The following values are all machine-learning estimates of the named functional's results, rather than calculations or measurements. Some random noise has been added.

With ML-estimated r2SCAN, the bulk-to-interface transfer energy (dopant energy at the best interface site minus that in the semiconductor) for Ni at an interstitial site at the interface that SiGe(110) forms with Cr$_{3}$Si (remark: an idealized interface) is -1.9 eV.
Entry for an interstitial F atom placed at the Nb$_{3}$Ir-on-Si(111) interface (remark: an idealized interface): ML-estimated r2SCAN interfacial segregation energy = about -1.9 eV.
Q: What is the ML-estimated r2SCAN interfacial segregation energy (energy at the preferred interface site, taking the semiconductor interior as zero) for the TiSb (relaxed from COD 1531830)/Si(100) heterointerface hosting Mg on a host lattice site (remark: an idealized interface)? A: -2.35 eV.
Within the ML-estimated r2SCAN approximation, the interfacial segregation energy (energy at the preferred interface site, taking the semiconductor interior as zero) for P at a site normally held by Si at the Si(111) face beneath a layer of Sn (remark: an idealized interface) takes the value -0.7 eV.
The table lists the ML-estimated r2SCAN segregation energy (minimum dopant energy over interface sites minus its energy within the semiconductor) for one Mo atom in an interstitial position at the SiGe(100) face beneath a layer of OsO$_{2}$ (remark: an idealized interface) as -1.18 eV.
ML-estimated r2SCAN predicts the segregation energy (final minus initial energy as the dopant leaves the semiconductor interior for the best interface site) for substitutional Al on the Si site at the In/Si(110) interface (remark: an idealized interface) to be about -0.6 eV.
This section concerns the In/Ge(110) heterointerface hosting Na at an interstitial site (remark: an idealized interface), whose dopant segregation energy (best interface site relative to the semiconductor interior, negative if the interface is preferred) in ML-estimated r2SCAN is -1.5 eV.
Method: ML-estimated r2SCAN; property: segregation energy (best interface site versus semiconductor bulk, negative values favour pile-up); structure: the N-on-Si substitution at the interface of Be on SiGe(100) (remark: an idealized interface); value: -2.2 eV.
Here the segregation energy (negative when the best interface site is more stable than a site inside the semiconductor) for Sn at a site normally held by Ge placed at the Li-on-Ge(110) interface (remark: an idealized interface) is given by ML-estimated r2SCAN as 0.2 eV.
Checked the ML-estimated r2SCAN energy of segregation (dopant at the optimal interface site minus dopant in the semiconductor) for N at an interstitial site at the interface of Si(110) with an overlayer of Pb (remark: an idealized interface) and got -1.5 eV.
ML-estimated r2SCAN puts the dopant segregation energy (positive if the dopant prefers the semiconductor interior to every interface site) for the ReSi (relaxed from COD 4124670)/Si(111) interface with Mg substituting for Si (remark: an idealized interface) at about -3.5 eV.
The value we adopt for the ML-estimated r2SCAN interfacial dopant segregation energy of a single Ga atom replacing Si where NiSi meets SiGe(110) (remark: an idealized interface) is -0.1 eV.
The dopant segregation energy (positive if the dopant prefers the semiconductor interior to every interface site) for an interface between TaGe$_{2}$ (CrSi2 type) and Si(100) containing interstitial Fe (remark: an idealized interface), according to ML-estimated r2SCAN, is -2.2 eV.
